Estimated by a model fitted to DFT

monoclinic Sr₂Ru₃O₁₀(100)/cubic TiC(100) junction
functional: ML-predicted r2SCAN+rVV10
work of separation: 1.01 J/m²

hexagonal PdTe(101̄1)/orthorhombic CaSO₄(100) junction
functional: ML-predicted r2SCAN+rVV10
remark: this method failed a lab check: work of separation
work of separation: 0.29 J/m²

Fd-3m LaPt2(111) on P63/mmc Ti2GaC(0001)
functional: ML-predicted r2SCAN+rVV10
work of separation: 3.48 J/m²

Fm-3m Rh(111) on C2/c Ta2O5(100)
functional: ML-predicted r2SCAN+rVV10
remark: this method failed a lab check: work of separation
work of separation: 1.56 J/m²

cementite-type Cr₃C(010)/monoclinic MgMoO₄(110) junction
functional: ML-predicted r2SCAN+rVV10
remark: this method failed a lab check: work of separation
work of separation: 2.14 J/m²

hexagonal Sr(101̄0)/CrSi2-type NbGe₂(101̄1) junction
functional: ML-predicted r2SCAN+rVV10
work of separation: 2.05 J/m²

Cmcm NiB(010) on F-43m GaSb(100)
functional: ML-predicted r2SCAN+rVV10
remark: this method failed a lab check: work of separation
work of separation: 1.38 J/m²

Fm-3m Ag(110) on Ama2 Sr2SnS4(010)
functional: ML-predicted r2SCAN+rVV10
remark: this method failed a lab check: work of separation
work of separation: 0.76 J/m²